Learned estimates of DFT results for possibly hypothetical materials (not first-principles results):

ML-r2SCAN+rVV10 run on orthorhombic B6As [Pmna, orthorhombic] finished: bulk modulus B = 178 GPa
ML-r2SCAN run on triclinic Y6SiGe2Te5O10 [P-1, triclinic] finished: bulk modulus B = 69 GPa
ML-PBEsol run on triclinic V5Cu6Li5NaSbO24 [P1, triclinic] finished: bulk modulus B = 75 GPa
ML-r2SCAN run on tetragonal Al3Pd2 [I4/mmm, tetragonal] finished: bulk modulus B = 148 GPa
ML-r2SCAN+U run on triclinic Ga2InUO6 [P1, triclinic] finished: bulk modulus B = 152 GPa
ML-r2SCAN run on Sr5Zn5Ge9W6 [I4mm] finished: bulk modulus B = 89 GPa
ML-r2SCAN run on BaCa2(PO4)2 [R-3] finished: bulk modulus B = 88 GPa
ML-r2SCAN run on Lu4Ti6Mo5O15 [P-6] finished: bulk modulus B = 200 GPa
ML-r2SCAN run on orthorhombic CuSbTe [Pmn2_1, orthorhombic] finished: bulk modulus B = 57 GPa
ML-r2SCAN run on monoclinic HgAuF [C2, monoclinic] finished: bulk modulus B = 43.7 GPa
ML-r2SCAN run on Ba3P2 [C2/c] finished: bulk modulus B = 29.4 GPa
ML-r2SCAN run on orthorhombic LiK2AsO4 [Cmc2_1, orthorhombic] finished: bulk modulus B = 41.6 GPa
ML-r2SCAN run on monoclinic Co5TiBa2GeP4 [Pm, monoclinic] finished: bulk modulus B = 94 GPa
ML-r2SCAN run on orthorhombic CoGdSi4 [Pbam, orthorhombic] finished: bulk modulus B = 131 GPa
ML-r2SCAN run on N3Zn4 [Cmcm] finished: bulk modulus B = 136 GPa
ML-r2SCAN run on cubic ordered Ba0.125Sr0.875 [Fm-3m, cubic] finished: bulk modulus B = 11.3 GPa
ML-r2SCAN run on Zr2Ag8Pt15W3 [Cmcm] finished: bulk modulus B = 197 GPa
ML-r2SCAN+rVV10 run on monoclinic Ho2Sb5 [P2_1/m, monoclinic] finished: bulk modulus B = 60 GPa
ML-r2SCAN run on tetragonal PbPt6Hf [P4/mmm, tetragonal] finished: bulk modulus B = 214 GPa
ML-r2SCAN run on InAg3Zn8 [P3m1] finished: bulk modulus B = 92 GPa
ML-r2SCAN run on Fe4SiB4 [Immm] finished: bulk modulus B = 241 GPa
ML-r2SCAN run on orthorhombic PtRuAuV [Pmmm, orthorhombic] finished: bulk modulus B = 226 GPa
ML-r2SCAN run on triclinic NdCuO5As [P-1, triclinic] finished: bulk modulus B = 94 GPa
ML-r2SCAN run on La2Mg4IrPd [Amm2] finished: bulk modulus B = 59 GPa